* C-N-Y-Ir glass (21 at.% N, 21 at.% Y and 20 at.% Ir, balance C, ρ = 2.426 g/cm³): ML-r2SCAN+rVV10 (remark: a learned potential made the glass) Young's modulus of elasticity 157 GPa
* GaSrON glass (41.1 at.% Ga, 5.6 at.% Sr, 25.6 at.% O and 27.7 at.% N): ML-r2SCAN+rVV10 (remark: a learned potential made the glass) Young's modulus of elasticity 117 GPa